Rough figures, taken from calculations and perturbed at random

approximate HSE06 hybrid DFT predicts that W on Hf's site next to Y on Hf's site in HfZrO4 [Pc] (an ordered alloy) has a transition level above valence band (0/-1) of 3.71 eV.
approximate HSE06 hybrid DFT gives a nearest-neighbor V$_\text{Mo}$–O$_\text{S}$ pair in 2H-MoS$_{2}$ a transition level above valence band (-1/-2) of 0.96 eV.
approximate HSE06 hybrid DFT predicts that a nearest-neighbor Zr$_\text{Al}$–Si$_\text{Al}$ pair in sapphire (Al$_{2}$O$_{3}$) has a transition level above valence band (+2/0) of 5.15 eV.
approximate HSE06 hybrid DFT predicts that a nearest-neighbor S$_\text{C}$–Ge$_\text{Si}$ pair in 4H-SiC has a transition level above valence band (+2/+1) of 3.08 eV.
approximate HSE06 hybrid DFT gives F on O's site next to N on O's site in MgO [Fm-3m] a transition level above valence band (+1/0) of 1.99 eV.
approximate HSE06 hybrid DFT predicts that a nearest-neighbor Zn$_\text{In}$–N$_\text{O}$ pair in bixbyite In$_{2}$O$_{3}$ [Ia$\bar{3}$] has a transition level above valence band (+1/-1) of 2.39 eV.
approximate HSE06 hybrid DFT gives a nearest-neighbor N$_\text{O}$–C$_\text{O}$ pair in HfO$_{2}$ [Pca2$_{1}$] a transition level above valence band (+3/+1) of 2.96 eV.
approximate HSE06 hybrid DFT predicts that the point defect N$_\text{O}$ in hexagonal La$_{2}$O$_{3}$ has a transition level above valence band (0/-1) of 2.24 eV.